ML-DFT-r2SCAN gives Y3Ag in Immm, No. 71 a smallest intraband plasma frequency of 2.5 eV. ML-DFT-r2SCAN predicts that copper iron diselenide (CuFeSe2) in P-4m2, No. 115 has a high-frequency edge of the phonon DOS of 267 cm-1. ML-DFT-r2SCAN gives DyGa12 in I4/mmm, No. 139 an imaginary dielectric function ε_2 (interband only) at 1.25 eV of 76. ML-r2SCAN+rVV10 shifted to the HSE06 gap gives Ge12H25BrO13 in P1, No. 1 a n(589 nm) of 1.7. ML-r2SCAN+rVV10 shifted to the HSE06 gap gives CsPbPS4 in Pnma, No. 62 a predicted energy difference ΔE (absorption onset minus band gap) of 0.22 eV. ML-DFT-r2SCAN predicts that Ag6Ge2TeS5 in P-1, No. 2 has a predicted direct gap E_g^dir of 1.0 eV. ML-DFT-r2SCAN gives LaSbAu4 in R3m a product of bulk resistivity and mean free path (ρ_0λ) along the optimal axis of 70 ×10⁻¹⁶ Ω m². ML-DFT-r2SCAN gives Nb12GaBi3 in Pmmm, No. 47 a longitudinal acoustic velocity of 4.8 km s⁻¹. ML-DFT-r2SCAN gives Ca7Ag8Sn6Ge2Pd8 in P-4m2, No. 115 an imaginary dielectric function ε_2 (interband only) at 1 eV of 29. ML-r2SCAN+rVV10 predicts that glassy aluminum lanthanum oxynitride (Al0.93La0.07O0.422N0.719) (remark: a learned potential made the glass) has a ⟨CN_cation⟩ of 4.3. ML-DFT-r2SCAN predicts that ErMg in P63cm, No. 185 has an imaginary dielectric function ε_2 (interband only) at 3 eV of 9. ML-r2SCAN+rVV10 predicts that BaCd2Se3 in C2, No. 5 (at T = 300 K) has a median free path ℓ of the phonons that carry heat of 11 nm. ML-r2SCAN+rVV10 predicts that glassy Si0.62Ti0.38Ox (remark: a learned potential made the glass) has a ⟨CN_cation⟩ of 4.3. ML-DFT-r2SCAN gives triberyllium diphosphide (Be3P2) in P42/nmc, No. 137 (at T = 300 K) a median free path ℓ of the phonons that carry heat of 37 nm. ML-DFT-r2SCAN predicts that La3Zr3Zn3Sn2Ir2Au5 in Pm, No. 6 has a longitudinal acoustic velocity of 3.9 km s⁻¹. ML-DFT-r2SCAN gives Cd3MgP8 in P2/c, No. 13 an atomisation energy per atom of 2.9 eV/atom. ML-DFT-r2SCAN predicts that Sr2LaNbO6 in P21/c has a total intensity of the IR-active modes of 12743 km/mol. ML-r2SCAN with HSE06's shift gives glassy silicon aluminum boron zirconium oxynitride (Si0.71Al0.21B0.05Zr0.03O1.314N0.371) (remark: a learned potential made the glass; this method failed a lab check) a n at 633 nm of 1.65. ML-DFT-r2SCAN predicts that Nb18VSn3N2 in I4/mmm, No. 139 has a reflectance at 650 nm of 60 %. ML-DFT-r2SCAN predicts that Ca3La3Zn2Si2Pt2 in Pm has a hydrostatic bulk modulus of 55 GPa. ML-DFT-r2SCAN gives the (011) surface of BaAu2Ga2 in Pmmm an isotropic surface stress f (tensile positive) of 0.5 N/m. ML-r2SCAN+rVV10 predicts that Sr (111) on top of ReO3 (110) (rhenium trioxide type) has an interfacial spacing d of 0.9 Å. ML-r2SCANh gives AgGaCu23As7S32 in Cmm2 a net magnetic moment μ of 0.00 Bohr magnetons per atom. ML-DFT-r2SCAN gives Hf6CuNi2Pt9 in Fmmm, No. 69 a resistivity–mean free path product along the worst axis of 35 ×10⁻¹⁶ Ω m². ML-r2SCAN shifted to the HSE06 gap gives Sr3Al2N4 in P21/c, No. 14 a η_max of an ideal 0.5 μm thick solar cell (direct transitions only) of 3 %. ML-r2SCAN+rVV10 shifted to the HSE06 gap gives KSbCl6 in C2/c, No. 15 an optical birefringence (λ → ∞) of 0.013. ML-DFT-r2SCAN gives ZnPd4La in Pmmm, No. 47 a 44 component of the elastic stiffness tensor in Voigt notation of 37 GPa. ML-DFT-r2SCAN predicts that NaGaSiO4 in Pna21, No. 33 has a largest longitudinal piezoelectric stress constant of 0.6 C/m2. ML-r2SCAN+rVV10 predicts that BaGaAlTe4 in P4/nbm, No. 125 has a predicted ∂E_g/∂(ln V) of 1.2 eV. ML-r2SCAN+rVV10 shifted to the HSE06 gap predicts that C16H15NO3 in P312, No. 149 has a predicted energy difference ΔE (absorption onset minus band gap) of 0.04 eV. ML-r2SCAN+U shifted to the HSE06 gap predicts that BiAlO3 in R3m, No. 160 has a refractive index n_c at 589 nm of 2.3. ML-DFT-r2SCAN predicts that AlVW2O10 in P-4, No. 81 has a hole polaron coupling constant (Froehlich alpha) of 5.